Q: What does ML-r²SCAN give for Ba2Hf2TiO8 [C2]?
A: The electron band mass is 3 m_e.

Q: What does ML-r²SCAN+rVV10 give for Ga5RhSe3S6 [C2/c]?
A: The electron band mass is 0.8 m_e.

Q: What does ML-r²SCAN+U give for SrNi(SO4)2 [Pna21]?
A: The electron band mass is 36 m_e.

Q: What does ML-r²SCAN+rVV10 give for Cs3La2ScSe6 [C2/m]?
A: The electron band mass is 0.7 m_e.

Task: estimate the ML-r²SCAN+rVV10 result for TlCaTeBr [R3m].
Answer: electron band mass 0.8 m_e

Task: estimate the ML-r²SCAN result for Sr3B6Se11(SeH)2 [Pc].
Answer: electron band mass 1.3 m_e

Q: What does ML-r²SCAN give for SrFeGaO5 [C2/c]?
A: The electron band mass is 1.5 m_e.

Q: What does ML-r²SCAN give for PuMg2H7 [P41212]?
A: The electron band mass is 15 m_e.

Task: estimate the ML-r²SCAN+U result for LaScSiSb2SeO12 [P1].
Answer: electron band mass 1.3 m_e

Task: estimate the ML-r²SCAN result for LiAlCr4S8 [F-43m].
Answer: electron band mass 0.6 m_e

Task: estimate the ML-r²SCAN+rVV10 result for Cs2Cd3S6 [C2/c].
Answer: electron band mass 0.7 m_e

Task: estimate the ML-r²SCAN+rVV10 result for Cs2PSe2S [C2/m].
Answer: electron band mass 0.8 m_e